Estimates, from a fitted model

For each compound: ML-estimated refractive index; ML-estimated Debye temperature [K]; ML-estimated band gap [electronvolts]; ML-estimated dielectric constant; ML-estimated formation enthalpy per atom [eV/atom]
MgH12O6F2: 1.4 429 7.66 5.4 -1.45
Zn0.7888Mg0.1972Te0.755Sb0.259: 2.9 224 1.80 11.0 -0.57
La3CBr5: 2.4 183 1.01 13.1 -1.93
Pr3Ga5O12: 2.0 500 4.29 13.6 -2.86
NiP2(H4O3)6: 1.5 427 5.00 5.0 -1.27
KH2Se4P (I-42d): 2.2 169 2.65 8.1 -0.41
K2SnF6: 1.4 257 7.39 6.9 -2.98
ZnH12O2Br4N2: 1.7 240 5.08 6.5 -0.81
Mn1.92Mg0.08Tl2S3O12: 1.7 293 4.44 10.6 -1.67
Sc2Zn2O5: 2.0 520 4.47 13.1 -2.97
Rb6Zr2Ti3F26: 1.5 265 5.64 8.2 -3.57
AgHf2ZnF11: 1.5 272 5.85 7.4 -3.32
K1.8Cs0.2MoO4: 1.6 246 4.68 6.5 -2.22
InZn0.95Mg0.05S2Se8: 2.9 180 1.85 12.8 -0.28
Cs5Mg2Cu3Br15: 1.9 130 1.81 7.3 -1.50
AsCe3GeO9: 1.9 399 3.46 13.7 -2.99
HgH4NF3: 1.6 217 4.61 7.7 -1.14
Rb0.25Na0.75F: 1.3 380 10.45 5.7 -2.95
SrSi4CoN4O4: 1.8 597 3.72 8.7 -2.06
BaPr2Se4: 2.8 219 2.13 17.1 -2.25
CrTeO4: 2.1 478 2.48 11.2 -1.68
Tb3AsO7: 1.9 424 4.83 15.0 -3.25
(NH4)2PtI6: 2.3 143 1.30 6.2 -0.31
Ni3SiO4F2: 1.8 558 4.55 6.8 -2.15